Neural-network predictions

Within ML-r2SCAN+rVV10, P2/c MgWO4(010) on P21/c TaON(100) (remark: this method failed a lab check) is found to have a work of separation per unit area of 1.3 J/m². rhombohedral LaCuO2(01-12) on a tetragonal lanthanum copper oxyselenide (101) substrate, lattice match 3 was studied in ML-r2SCAN+rVV10 (remark: this method failed a lab check), where its work of separation per unit area equals 1.0 J/m². hexagonal AuSn(10-11) on a cubic strontium sulfide (100) substrate was studied in ML-r2SCAN+rVV10 (remark: this method failed a lab check), where its work of separation per unit area equals 0.8 J/m². P21/m PbTi3O7(001) on Pmmn Cu3Ge(100) was studied in ML-r2SCAN+rVV10 (remark: this method failed a lab check), where its work of separation per unit area equals 1.0 J/m². Within ML-r2SCAN+rVV10, P42/mnm MgF2(110) on P2/c MgWO4(010) (remark: this method failed a lab check) is found to have a work of separation per unit area of 0.6 J/m². orthorhombic dicobalt silicide (101) on a tetragonal cadmium germanium arsenide (110) substrate was studied in ML-r2SCAN+rVV10 (remark: this method failed a lab check), where its work of separation per unit area equals 2.5 J/m². cubic strontium chloride (111) on a monoclinic nickel phosphorus trisulfide (001) substrate was studied in ML-r2SCAN+rVV10 (remark: this method failed a lab check), where its work of separation per unit area equals 0.2 J/m². cubic yttrium phosphide (100) on a cubic tantalum nitride (100) substrate was studied in ML-r2SCAN+rVV10 (remark: this method failed a lab check), where its work of separation per unit area equals 1.4 J/m². Pnma ZrPtGe(001) on Fd-3m Si(100) was studied in ML-r2SCAN+rVV10 (remark: this method failed a lab check), where its work of separation per unit area equals 2.9 J/m². Within ML-r2SCAN+rVV10, F-43m CdSe(110) on F-43m BeS(111)B (remark: this method failed a lab check) is found to have a work of separation per unit area of 0.5 J/m². Within ML-r2SCAN+rVV10, oP10-CrB4(100) on a Heusler Co2MnSn(110) substrate (remark: this method failed a lab check) is found to have a work of separation per unit area of 4.3 J/m². Within ML-r2SCAN+rVV10, indium monoselenide (0001) [P6_3/mmc] on a hexagonal nickel arsenide (10-10) substrate (remark: this method failed a lab check) is found to have a work of separation per unit area of 0.3 J/m². tetragonal PZT 50/50 (100) [perovskite (110)] on a monoclinic bismuth scandate (010) substrate was studied in ML-r2SCAN+rVV10 (remark: this method failed a lab check), where its work of separation per unit area equals 2.3 J/m². Within ML-r2SCAN+rVV10, P-3m1 ZrTe2(0001) on F-43m AlSb(111)A, fit 2 (remark: this method failed a lab check) is found to have a work of separation per unit area of 0.4 J/m². Within ML-r2SCAN+rVV10, CsCl-type YbIn(110) on a hexagonal BaAg5(10-10) substrate (remark: this method failed a lab check) is found to have a work of separation per unit area of 1.8 J/m². β-PbF2(110) on an orthorhombic La2TiO5(010) substrate, lattice match 2 was studied in ML-r2SCAN+rVV10 (remark: this method failed a lab check), where its work of separation per unit area equals 1.3 J/m². Fm-3m GeTe(100) on Fd-3m YIr2(100), fit 3 was studied in ML-r2SCAN+rVV10 (remark: this method failed a lab check), where its work of separation per unit area equals 2.6 J/m². Within ML-r2SCAN+rVV10, hexagonal Ti2InN(0001) on a hexagonal BaAgSb(10-12) substrate (remark: this method failed a lab check) is found to have a work of separation per unit area of 2.3 J/m². pyrite-type palladium diantimonide (110) on a cubic indium phosphide (110) substrate was studied in ML-r2SCAN+rVV10 (remark: this method failed a lab check), where its work of separation per unit area equals 1.2 J/m². Within ML-r2SCAN+rVV10, L12 NbIr3(111) on a tantalum nitride (10-11) [P-6m2] substrate (remark: this method failed a lab check) is found to have a work of separation per unit area of 5.4 J/m². Within ML-r2SCAN+rVV10, F-43m BP(111)B on I-42d CuInTe2(103) (remark: this method failed a lab check) is found to have a work of separation per unit area of 1.5 J/m². cubic potassium chloride (110) on a rhombohedral AgScO2(01-12) substrate was studied in ML-r2SCAN+rVV10 (remark: this method failed a lab check), where its work of separation per unit area equals 0.5 J/m². P3121 IrGe4(0001) on Fm-3m ScS(100) was studied in ML-r2SCAN+rVV10 (remark: this method failed a lab check), where its work of separation per unit area equals 1.6 J/m². Within ML-r2SCAN+rVV10, cubic aluminum arsenide (110) on a cubic lanthanum aluminate (110) substrate, lattice match 4 (remark: this method failed a lab check) is found to have a work of separation per unit area of 1.7 J/m².